Rough figures, taken from calculations and perturbed at random

Calculations on C in place of one O atom next to F replacing an O atom in monoclinic HfO2 with approximate HSE06 (remark: C_O–F_O(+5) may not be converged) yield a thermodynamic +5/+4 level above the valence band of 1.76 eV.
With approximate HSE06, we obtain for the Y_Al-V_N pair in wurtzite AlN a +3/+2 level, VBM-referenced of 0.85 eV.
Calculations on a vacancy on the Si site in orthorhombic Si2N2O with approximate HSE06 (remark: the host may rearrange around v_Si(-2); v_Si can rearrange into a lower defect) yield a transition level for 0/-2 relative to the VBM of 2.73 eV.
With approximate HSE06, we obtain for the La_Al-Zr_Al complex in α-Al2O3 a +1/0 level, VBM-referenced of 6.62 eV.
With approximate HSE06, we obtain for the Hf_Zr-O_i pair in monoclinic ZrO2 a (+2/0) level measured from the valence band maximum of 0.69 eV.
Calculations on a single Al atom replacing Ge in the first coordination shell of a single N atom replacing O in alpha-quartz GeO2 (P3121) with approximate HSE06 (remark: Al_Ge–N_O(+2) has rearranged away from the named sites; the host may rearrange around Al_Ge–N_O(+2)) yield a location of ε(+2/+1) above the valence band edge of 1.72 eV.
Calculations on a complex of F replacing an O atom and substitutional Ti on the Mg sublattice in MgO (Fm-3m) with approximate HSE06 yield a ε(+3/+2) referenced to the valence band edge of 2.68 eV.
Calculations on the first-neighbour pair formed by H at an interstitial site and Cl occupying one O site in cuprite Cu2O with approximate HSE06 yield a transition level above valence band (+1/0) of 0.31 eV.
With approximate HSE06, we obtain for a complex of a B atom occupying a Si site and N on the O site in low quartz (SiO2) (remark: B_Si–N_O(+3) may not be converged; B_Si–N_O(+2) has rearranged away from the named sites; the host may rearrange around B_Si–N_O(+2); the host may rearrange around B_Si–N_O(+3)) a transition level above valence band (+3/+2) of 0.09 eV.
With approximate HSE06, we obtain for As substituting for N next to a C atom occupying a N site in wurtzite GaN a E(+1/0) − E_VBM of 0.98 eV.
With approximate HSE06, we obtain for a vacancy on the Ge site beside a B_Ge substitution in zinc-blende SiGe (F-43m) (an ordered alloy) (remark: B_Ge–v_Ge(+1) can rearrange into a lower defect; B_Ge–v_Ge(0) can rearrange into a lower defect; at or just beyond a band edge in HSE06) a +1/0 level relative to the VBM of -0.17 eV.
With approximate HSE06, we obtain for Ge on the C sublattice and O substituting for C on neighbouring sites in C (Fd-3m) a +1/0 ionization level above the VBM of 2.04 eV.
With approximate HSE06, we obtain for a S_O substitution beside Fe replacing a Ga atom in β-Ga2O3 (remark: Fe_Ga–S_O(+5) may not be converged; Fe_Ga–S_O(+4) may not be converged; the host may rearrange around Fe_Ga–S_O(+5)) a ε(+5/+4) − E_V of 0.79 eV.
With approximate HSE06, we obtain for an yttrium atom occupying a lanthanum site in hexagonal La2O3 a ε(+1/0) above the valence band maximum of 0.26 eV.
Calculations on the V_N defect as a nearest neighbour of a single Be atom replacing B in hexagonal BN with approximate HSE06 yield a 0/-1 ionization level above the VBM of 4.37 eV.
Calculations on Sc on the Si site paired with Sc substituting for Si in 4H-SiC (P63mc) with approximate HSE06 yield a E(-1/-2) − E_VBM of 0.79 eV.
With approximate HSE06, we obtain for a Fe atom at an interstitial site beside C replacing a Si atom in silicon a transition level above valence band (+1/0) of 1.03 eV.
Calculations on substitutional F on the O sublattice paired with the La vacancy in rhombohedral LaAlO3 with approximate HSE06 yield a transition level above valence band (0/-1) of 0.25 eV.